Machine-learning estimates, not calculations

{"formula": "monoclinic HfO2", "case": "C_Hf-W_Hf pair", "xc": "ML-HSE06", "defect-pair binding energy for C_Hf(-4) + W_Hf(0) → C_Hf–W_Hf(-4) [eV]": 0.88}